crystal; space group; method; spin polarization of the density of states at the Fermi level [%]
monoclinic intermetallic Ti₂Fe₂SnPd₂; C2/m; ML-r²SCAN; -19